ML estimates for real and hypothetical materials (not calculations).

Hf-Pd-Au compound Hf3Pd2Au (No. 194) by ML-r²SCAN => density 14 g/cm³
Al5Sb3Se3 (No. 10) by ML-r²SCAN+rVV10 shifted to the HSE06 gap => onset of direct absorption at 10 per μm 3.2 eV
GeTeSe (No. 24) by ML-r²SCAN+rVV10 and r²SCAN => size of hydrostatic d 0.3 pC/N
TlSr4O5 (I4/m) by ML-r²SCAN+U => elastic constant (C12) 55 GPa
Mo16H26Li2N4O12 (No. 2) by ML-r²SCAN+rVV10 => universal anisotropy index 2.2
strontium orthostannate (No. 138) by ML-r²SCAN => hydrostatic bulk modulus 120 GPa
ScInGaF6 (C2) by ML-r²SCAN+U and HSE06 => electronic polarisability 13 Å³ per formula unit
LiGa(CN2)2 (No. 60) by ML-r²SCAN => zero point energy 109 meV/atom